Q: What does ML-r2SCAN+rVV10 give for BL NbMoS₄ (remark: this method failed a lab check)?
A: The work of separation is 0.379 J/m².

Q: What does ML-r2SCAN+rVV10 give for BL FeCl₃ (remark: this method failed a lab check)?
A: The work of separation is 0.192 J/m².